{"compound": "WScRb3K2Cl12", "space_group": "C2/c", "method": "ML-r2SCAN+U", "formation energy from the elements [eV per atom]": -2.03}
{"compound": "Mg2Zr", "space_group": "P41212", "method": "ML-r2SCAN+rVV10", "formation energy from the elements [eV per atom]": -0.01}
{"compound": "Cu2MgSb", "space_group": "Fm-3m", "method": "ML-r2SCAN+rVV10", "formation energy from the elements [eV per atom]": 0.00}
{"compound": "ScZn3Si2Ir6", "space_group": "P-6m2", "method": "ML-r²SCAN", "formation energy from the elements [eV per atom]": -0.57}